{"formula": "RaSc4O7", "sg": "Pnma", "case": "neutral O vacancy, O-rich", "xc": "ML-r²SCAN", "unrelaxed defect formation energy [eV]": 6.9}
{"formula": "Mn3MgN", "sg": "Pm-3m", "case": "neutral Mg vacancy, Mg-rich", "xc": "ML-r²SCAN", "unrelaxed defect formation energy [eV]": 2.24}
{"formula": "monoclinic SrSi4O9", "sg": "C2", "case": "V_O^{×} center, O-rich chemical potentials", "xc": "ML-r²SCAN", "unrelaxed defect formation energy [eV]": 6.6}
{"formula": "Fe7Cu", "sg": "Immm", "case": "neutral Fe vacancy, Fe-rich", "xc": "ML-r²SCAN", "unrelaxed defect formation energy [eV]": 1.93}